Estimates, from a fitted model

# ML-estimated stiffness coefficient C11 [GPa]; ML-estimated melting temperature T_m [K]; ML-estimated highest optical phonon frequency [cm-1]; ML-estimated thermal conductivity [W/(m K)]; ML-estimated ΔH_f [eV per atom]
LiCd$_{4}$V$_{3}$O$_{12}$, 148 1326 903 2.3 -2.04
Rb$_{2}$AgBiBr$_{6}$, 40.1 782 179 0.37 -1.22
HfO$_{12}$, 45.2 442 1493 1.7 -0.56
Ni$_{0.47}$Fe$_{0.53}$, 236 1649 278 140 -0.05
K$_{3}$CdReF$_{9}$, 71 931 588 1.0 -2.72
EuTi$_{0.89}$Nb$_{0.11}$O$_{3}$, 310 2097 633 3.1 -3.43
Li$_{2}$SiF$_{3}$Br$_{3}$, 38.3 544 765 1.2 -2.38
Hf$_{2}$Te, 151 2355 179 7.2 -0.66
KHoTl$_{2}$F$_{6}$, 62 951 470 0.8 -2.99
LaV$_{2}$P$_{4}$, 205 1726 436 3.5 -0.95
Ca$_{3}$TiCoS$_{3}$O$_{9}$, 134 1310 956 1.9 -2.39
Al$_{0.8}$Co$_{5.82}$Zn$_{0.5}$W$_{0.88}$, 273 1437 342 13 -0.12